Estimates for ideal, clean interfaces

Compound	Theory	Work of separation [J/m²]
Pm-3m PrB<sub>6</sub> (111) on top of R-3m MoB<sub>2</sub> (10-14)	estimated r²SCAN+rVV10	2.3
Pm-3m Cu<sub>3</sub>Au (110) on top of Im-3m Li (100)	estimated r²SCAN+rVV10	2.5